Machine-learning estimates, not calculations

surrogate HSE06 predicts that Zr substituting for Al in the first coordination shell of the Li-on-Al substitution in α-Al2O3 has a binding energy at E_F = the conduction band's bottom of -0.41 eV.